Li₄MnSb₂MoO₁₂ (space group P1, triclinic)
functional: ML-DFT-HSE06
predicted band gap: 2.7 eV

CuZn(110) on YVO4(110) (zircon structure)
functional: ML-r2SCAN+rVV10 with HSE06 band edges
electron injection barrier: 0.3 eV

film of Au (111) on SrHfO₃ (001) (orthorhombic perovskite structure)
functional: ML-r2SCAN+rVV10
remark: this method failed a lab check
interfacial work of separation: 0.9 J m⁻²

ScSiON glass (22.1 at.% Sc, 16 at.% Si, 55.8 at.% O and 6.2 at.% N)
functional: ML-DFT-r2SCAN
remark: a learned potential made the glass
form. energy: -3.1 eV per atom

BeIr₂Se₄ (space group Fd-3m, cubic), (3 3 1)-oriented surface
functional: ML-DFT-r2SCAN
surface energy γ: 1.0 J m⁻²

NaCr₈Ag₇S₁₆ (space group P-3m1, trigonal), (11-21)-oriented surface
functional: ML-RPBE
adsorption energy of atomic hydrogen at the GGA-RPBE level: 0.1 eV

two-layer Hf₃Te₂
functional: ML-r2SCAN+rVV10
remark: this method failed a lab check
work of adhesion: 0.46 J m⁻²

In₀.₁₈₇₅Al₀.₁₂₅Ga₀.₆₈₇₅N–Ga₀.₁₈₇₅Al₀.₈₁₂₅N heterointerface grown on Cd₀.₁₂₅Zn₀.₈₇₅O(0001)
functional: ML-HSE06+SOC
remark: this method failed a lab check
CBO (Al₀.₈₁₂₅Ga₀.₁₈₇₅N − In₀.₁₈₇₅Al₀.₁₂₅Ga₀.₆₈₇₅N): 1.2 eV

C₇H₄ONBr (space group P2₁, monoclinic)
functional: ML-r2SCAN+rVV10, without spin-orbit coupling, over all directions
average electron effective mass: 5 m0

Os₄Ga₂Al₂Ge₃ (space group P-4c2, tetragonal), (1 1 2)-oriented surface
functional: ML-RPBE
adsorption energy of atomic oxygen at the GGA-RPBE level: -0.5 eV

Ga₆SbClO₁₄F₂ (space group P1, triclinic)
functional: ML-optB86b-vdW
E_f: -1.6 eV per atom

Au₃Ge₂ (space group Cmcm, orthorhombic), (1 1 0)-oriented surface
functional: an ML model of the study of adsorption in HSE06 (starting from r2SCAN+rVV10's structures)
E_ad of H using HSE06: 0.1 eV

BaSi₄O₉ (space group Pmmn, orthorhombic), Oᵢ, growth conditions most conducive to defect formation
functional: ML-r2SCAN with HSE06 band edges
remark: further charges may be stable
defect formation energy with E_F halfway between the VBM and CBM: 2.6 eV

Ba2PdZr (space group R3m), (0001) surface
functional: ML-r2SCAN+rVV10
surface energy γ: 0.3 J m⁻²

Sn3GeO8 (space group I-42m), Ge and Sn on each other's sites, charge: 0
functional: ML-DFT-r2SCAN
total energy change on exchanging the positions of two nearby atoms: 0.0 eV

Te₅RbIn₂Tl₂As₂ (space group C2/m, monoclinic)
functional: ML-GW (G0W0 from r2SCAN)
predicted band gap: 1.3 eV